Estimated by a model fitted to DFT

Formula  Method  Remark  Work of separation W_sep [J/m²]
film of Ti (0001) [P6₃/mmc] on HfB₁₂ (111) [Fm3̄m]  ML-predicted r2SCAN+rVV10  -  8.65
film of Ga₂O₃ (011̄2) [R3̄c] on HfGeTe₄ (010) [Cmc2₁]  ML-predicted r2SCAN+rVV10  -  0.29
film of Pb (100) [Fm3̄m] on Pd₃P₂S₈ (0001) [P3̄m1]  ML-predicted r2SCAN+rVV10  this method failed a lab check: work of separation  0.21
film of PdTe₂ (0001) [P3̄m1] on Zr₅Al₃C (0001) [P6₃/mcm]  ML-predicted r2SCAN+rVV10  -  2.51
film of AlB₂ (101̄2) [P6/mmm] on LaN (100) [Fm3̄m]  ML-predicted r2SCAN+rVV10  this method failed a lab check: work of separation  1.95
R-3m SrNiF6(10-10) on Fm-3m SrS(100)  ML-predicted r2SCAN+rVV10  -  0.87
film of FeRh (100) [Pm3̄m] on SrSi₆N₈ (100) [Imm2]  ML-predicted r2SCAN+rVV10  this method failed a lab check: work of separation  2.92
film of Cu₂ZnSnS₄ (001) [I4̄] on TlAgTe (100) [Pnma]  ML-predicted r2SCAN+rVV10  -  0.95
film of YSi₂ (101) [I4₁/amd] on CuSbS₂ (001) [Pnma]  ML-predicted r2SCAN+rVV10  this method failed a lab check: work of separation  1.41
film of Pt₃Si (101̄) [C2/m] on Nb₄AlC₃ (0001) [P6₃/mmc]  ML-predicted r2SCAN+rVV10  -  4.48
film of ErMg (110) [Pm3̄m] on HfB₁₂ (110) [Fm3̄m]  ML-predicted r2SCAN+rVV10  -  4.4
Zr (0001)/wolframite-type InTaO₄ (010) stack  ML-predicted r2SCAN+rVV10  this method failed a lab check: a work of adhesion's change between two substrates  3.21